# ML estimates for real and hypothetical materials

- In2Sn3Ga2(110) surface in I213, cubic: an ML model of the study of adsorption in HSE06+D4 (starting from r2SCAN's structures) adsorption energy of H by HSE06+D4 0.10 eV
- Tb3Y9Ta2B6 in P-3m1, (11-20) surface: ML-RPBE adsorption energy of N by RPBE -2.63 eV
- Al3Ni5(201) surface in Cmmm, orthorhombic: ML-r2SCAN meta-GGA adsorption energy of S by r2SCAN -2.07 eV
- Ca6Mg2Ir(110) surface in Fm-3m, cubic: ML-RPBE adsorption energy of S by RPBE -2.91 eV
- ordered YSe0.75S0.25(01-12) surface in R-3m, rhombohedral: ML-r2SCAN meta-GGA adsorption energy of H by r2SCAN -0.54 eV
- BZrC2(11-20) surface in R-3m, rhombohedral: ML-r2SCAN meta-GGA adsorption energy of F by r2SCAN -1.77 eV
- GdSi2In in P63/mmc, (10-12) surface: ML-RPBE adsorption energy of H by RPBE -0.22 eV
- NaNi4O8(110) surface in C2/m, monoclinic: an ML model of the study of adsorption in HSE06 (starting from r2SCAN's structures) adsorption energy of COOH by HSE06 -0.97 eV
- TaPd5Te(111) surface in P4/mmm, tetragonal: an ML model of the study of adsorption in HSE06 (starting from r2SCAN's structures) adsorption energy of H by HSE06 -0.62 eV
- Th3P4-type Gd3S4(310) surface: an ML model of the study of adsorption in HSE06+D4 (starting from r2SCAN+rVV10's structures) adsorption energy of O by HSE06+D4 -2.53 eV
- Ba2HfCo3Au4 in P1, (1-10) surface: ML-BEEF-vdW, on RPBE's structures adsorption energy of O by BEEF-vdW -1.55 eV
- LiCu2S4O2 in Pmmn, (001) surface: ML-RPBE adsorption energy of H by RPBE -0.17 eV
- Mo3Nb2C5(10-17) surface in R-3m, rhombohedral: ML-r2SCAN meta-GGA adsorption energy of F by r2SCAN -1.33 eV
- HfV2Cd(001) surface in P4/nmm, tetragonal: ML-RPBE adsorption energy of H by RPBE 0.35 eV
- AuGeBi(100) surface in C2, monoclinic: ML-RPBE adsorption energy of CO by RPBE -0.10 eV
- Mg4IrBi(100) surface in C2/c, monoclinic: ML-RPBE adsorption energy of O by RPBE -1.30 eV
- Os3Al2B2(111) surface in Cmmm, orthorhombic: an ML model of the study of adsorption in HSE06 (starting from r2SCAN's structures) adsorption energy of H by HSE06 -0.70 eV
- YSi2At2Pt2Au2(001) surface in P4/nmm, tetragonal: ML-RPBE adsorption energy of C by RPBE 4.58 eV
- BiRh2O5(001) surface in Pnma, orthorhombic: ML-RPBE adsorption energy of H by RPBE -1.02 eV
- CoOGa2(102) surface in P4/mmm, tetragonal: ML-r2SCAN meta-GGA adsorption energy of H by r2SCAN -0.20 eV
- YScAu in P-62m, (10-10) surface: ML-r2SCAN meta-GGA adsorption energy of H by r2SCAN -1.19 eV
- Ni2In2Ge in P-3m1, (01-12) surface: ML-r2SCAN meta-GGA adsorption energy of H by r2SCAN -0.21 eV
- Ca15InGa24Sb(001) surface in P4/mmm, tetragonal: ML-r2SCAN meta-GGA adsorption energy of H2O by r2SCAN -0.70 eV
- zinc(10-11) surface in P-3, trigonal: ML-r2SCAN meta-GGA adsorption energy of Cl by r2SCAN -0.94 eV
- indium titanate(101) surface in Pnma, orthorhombic: ML-r2SCAN meta-GGA adsorption energy of NH3 by r2SCAN -1.10 eV
- Rb3Ca2Cl7(114) surface in I4/mmm, tetragonal: ML-RPBE adsorption energy of N by RPBE 2.62 eV
- TiNiP2(112) surface in P4/nmm, tetragonal: ML-RPBE adsorption energy of O by RPBE -0.41 eV
- boron nitride(0001) surface in P-6m2, hexagonal: an ML model of the study of adsorption in HSE06 (starting from r2SCAN's structures) adsorption energy of S by HSE06 1.87 eV
- Ir10Au22Be15 in Pm, (011) surface: ML-RPBE adsorption energy of CO by RPBE -1.74 eV
- Ta20Al6Ga4S15 in P-3m1, (01-13) surface: an ML model of the study of adsorption in HSE06+D4 (starting from r2SCAN+rVV10's structures) adsorption energy of O by HSE06+D4 -1.79 eV
- Ce4Bi2O(112) surface in I4/mmm, tetragonal: ML-RPBE adsorption energy of Cl by RPBE -2.71 eV
- AgTaO3 in C2/m, (110) surface: ML-RPBE adsorption energy of CO by RPBE -0.50 eV